Surrogate-model predictions

According to ML-predicted r2SCAN+rVV10, Al(111) on Sr-ended SrZrO3(010) (orthorhombic perovskite structure) (remark: this method failed a lab check: a work of adhesion's change between two substrates) has a work of separation of 1.1 J m-2. According to ML-predicted r2SCAN+rVV10, rhombohedral SbI3(0001) with a cubic TiC(100) overlayer (remark: this method failed a lab check: work of separation) has a work of separation of 0.4 J m-2. At the ML-predicted r2SCAN+rVV10 level, perovskite Ti3AlN(110) with a face-centered cubic Ag(100) overlayer shows a work of separation of 3.1 J m-2. According to ML-predicted r2SCAN+rVV10, orthorhombic PtSi(011) with a cubic LaH2(110) overlayer has a work of separation of 2.3 J m-2. According to ML-predicted r2SCAN+rVV10, P4/mmm CuAu(101) on Pm-3m FeCo(110) has a work of separation of 3.2 J m-2. At the ML-predicted r2SCAN+rVV10 level, tetragonal TaP(103) with a cubic Yb(110) overlayer shows a work of separation of 2.2 J m-2. According to ML-predicted r2SCAN+rVV10, orthorhombic LaScO3(001) with an orthorhombic CoB(110) overlayer (remark: this method failed a lab check: work of separation) has a work of separation of 2.4 J m-2. According to ML-predicted r2SCAN+rVV10, monoclinic ZnWO4(010) with a C40 NbGe2(10-10) overlayer (remark: this method failed a lab check: work of separation) has a work of separation of 1.4 J m-2. According to ML-predicted r2SCAN+rVV10, Pm-3m TmAu(110) on Pm-3m ScPd3(110) has a work of separation of 3.4 J m-2. According to ML-predicted r2SCAN+rVV10, orthorhombic Ca2Ga2O5(010) with a trigonal Ta2C(01-11) overlayer (remark: this method failed a lab check: work of separation) has a work of separation of 2.6 J m-2. At the ML-predicted r2SCAN+rVV10 level, body-centered tetragonal In(101) with a cubic CoSi2(111) overlayer shows a work of separation of 1.7 J m-2. At the ML-predicted r2SCAN+rVV10 level, hexagonal ScB2(11-20) with a tetragonal Nb3Si(100) overlayer shows a work of separation of 4.5 J m-2. At the ML-predicted r2SCAN+rVV10 level, tetragonal CaMoO4(101) with an orthorhombic W2C(010) overlayer (remark: this method failed a lab check: work of separation) shows a work of separation of 1.5 J m-2. At the ML-predicted r2SCAN+rVV10 level, P63/mmc BaAgSb(0001) on R-3c AlF3(0001) shows a work of separation of 1 J m-2. At the ML-predicted r2SCAN+rVV10 level, P63/mcm Zr5Si3(0001) on P-3m1 MgI2(0001) (remark: this method failed a lab check: work of separation) shows a work of separation of 0.5 J m-2. According to ML-predicted r2SCAN+rVV10, Pd(001) on a ZrN(001) substrate (remark: this method has passed no lab check, and failed one on pairs that react) has a work of separation of 3.6 J m-2. According to ML-predicted r2SCAN+rVV10, α-W(110) with a cubic Nb3Ge(100) overlayer has a work of separation of 4.6 J m-2. According to ML-predicted r2SCAN+rVV10, rutile CoF2(100) with a cubic MgPd(111) overlayer (remark: this method failed a lab check: work of separation) has a work of separation of 1.4 J m-2. According to ML-predicted r2SCAN+rVV10, Ru(0001) on W5Si3(101) (W5Si3 structure) (remark: this method has passed no lab check, and failed one on pairs that react) has a work of separation of 5.4 J m-2. According to ML-predicted r2SCAN+rVV10, Fm-3m ZrN(100) on P-6m2 NbN(10-10) has a work of separation of 2.3 J m-2. At the ML-predicted r2SCAN+rVV10 level, Fm-3m HfC(100) on P63/mmc Zr(10-11) shows a work of separation of 3.2 J m-2. According to ML-predicted r2SCAN+rVV10, cubic AlSb(111)A with a tetragonal MoSi2(110) overlayer (remark: this method failed a lab check: work of separation) has a work of separation of 1.7 J m-2. According to ML-predicted r2SCAN+rVV10, orthorhombic RuB2(110) with a cubic Ca(110) overlayer has a work of separation of 2.7 J m-2. At the ML-predicted r2SCAN+rVV10 level, tetragonal AuI(001) with a hexagonal NbSe2(0001) overlayer (remark: this method failed a lab check: work of separation) shows a work of separation of 0.3 J m-2. At the ML-predicted r2SCAN+rVV10 level, cubic PtSn2(110) with a cubic TbHg(110) overlayer shows a work of separation of 1.9 J m-2. According to ML-predicted r2SCAN+rVV10, L12 VRh3(100) with a hexagonal WC(10-10) overlayer has a work of separation of 5.7 J m-2. At the ML-predicted r2SCAN+rVV10 level, hexagonal Nb3Te4(10-10) with an orthorhombic Ir2Si(010) overlayer shows a work of separation of 2 J m-2. According to ML-predicted r2SCAN+rVV10, tetragonal TaO2(101) with a tetragonal Nb5Ge3(101) overlayer has a work of separation of 3 J m-2. At the ML-predicted r2SCAN+rVV10 level, Zn(0001) on YAlO3(001) (orthorhombic perovskite structure) (remark: this method failed a lab check: a work of adhesion's change between two substrates) shows a work of separation of 0.7 J m-2. According to ML-predicted r2SCAN+rVV10, orthorhombic FeP2(101) with a cubic Si(100) overlayer has a work of separation of 2.3 J m-2. At the ML-predicted r2SCAN+rVV10 level, trigonal BaMg2P2(10-11) with a TiSi2(001) [Cmcm] overlayer (remark: this method failed a lab check: work of separation) shows a work of separation of 1 J m-2. At the ML-predicted r2SCAN+rVV10 level, Pm-3m SrTiO3(100) on P63/mmc CaIn2P2(10-12) shows a work of separation of 0.9 J m-2.